Surrogate-model predictions

formula	space group	case	functional	remark	ε(+1/0) above the valence band maximum [eV]
rutile SnO2	P42/mnm	titanium replacing a tin atom paired with an O_i interstitial	ML-estimated HSE06	shallow levels aren't counted	0.98